These calculated values have been blurred a little, so none is exact

compound, case, functional, trap level E_t − E_v (−/2−) [eV]
monoclinic hafnium oxide, vacancy-barium pair (VO–BaHf), approximate HSE06 hybrid DFT, 4.81